Output of a DFT surrogate for possibly hypothetical materials (not simulated directly).

When Si7H10SO3 (P-1) is calculated with ML-r²SCAN+rVV10 shifted to the HSE06 gap, the n∞ is 1.85.
When SbPF8 (P21/m) is calculated with ML-r²SCAN+rVV10 shifted to the HSE06 gap, the n∞ is 1.495.
We ran ML-r²SCAN+U shifted to the HSE06 gap on MoHf3SeSO6 (Fdd2) and found that its n∞ is 2.57.
We ran ML-r²SCAN+rVV10 shifted to the HSE06 gap on SnCs2At2Cl2 (I4/mmm) and found that its n∞ is 2.15.
When Cd3Eu3P2Cl6 (Ccc2) is calculated with ML-r²SCAN shifted to the HSE06 gap, the n∞ is 2.23.
When SiAgHg4F11 (Imm2) is calculated with ML-r²SCAN shifted to the HSE06 gap, the n∞ is 1.77.
When NaGa3O4At2 (Amm2) is calculated with ML-r²SCAN shifted to the HSE06 gap, the n∞ is 2.11.
We ran ML-r²SCAN+rVV10 shifted to the HSE06 gap on Rb3Hg2Cl7 (I4/mmm) and found that its n∞ is 1.82.